Estimates, from a fitted model

# ML-estimated C_11 [gigapascals]; ML-estimated Debye temperature θ_D [K]; ML-estimated formation enthalpy [eV/at.]; ML-estimated shear modulus G [gigapascals]; ML-estimated Young's modulus [GPa]
TlICl2 (space group R-3m) 17 106 -0.69 5.6 15.1
W₃Sb₆.₈Se₀.₂ 190 265 0.03 60 151
La7Fe10 78 194 -0.02 18.1 49.7
Ti(WO₄)₂ 150 336 -2.46 33.2 90
Na₀.₇₅Li₀.₂₅BrO₃ 56 304 -0.71 17.0 42.0
CsAl₂I₇ 13 94.4 -1.06 4.08 10.5
Ti₀.₁₄V₀.₈₆ 200 383 -0.04 43.4 110
Cu₀.₇Ni₀.₃O 280 403 -0.93 52 137
Ag₇Tl 110 193 0.01 24.8 71
Mg₂Zn (space group P6̄2m, hexagonal) 80 353 -0.09 24.9 69
La0.95Mo0.05AlO3 340 573 -3.67 108 271
Fe₀.₇₈Ni₀.₂₂ (space group Fm3̄m, cubic) 160 398 0.00 60 158
Zr(WS4)2 54 210 -0.76 14.8 37.4
Ga₄V₃Co (space group P4/mmm, tetragonal) 230 429 -0.33 80 199
Al₀.₄₇Sc₀.₅₃N 330 791 -1.84 120 308
Mn₃Al₂Si₂.₈₅Ge₀.₁₅O₁₂ 310 713 -2.94 96 232
NbAsPd 240 278 -0.57 55 153
K₂Mg₄Br₃F₇ 90 343 -3.14 24.9 63
MgH₁.₉₄F₀.₀₆ 90 704 -0.32 33.8 83
Li₂CeAs₂ 110 305 -1.12 34.6 84
vanadium digermanide (VGe₂) 260 492 -0.17 107 252
TiB₁.₄₇₇₅Fe₀.₄₉₂₅ 450 820 -0.87 173 420
Ga₀.₈₅Al₀.₁₅ 90 288 -0.04 28.4 76
ZnMoF₂ 150 319 -1.67 35.3 91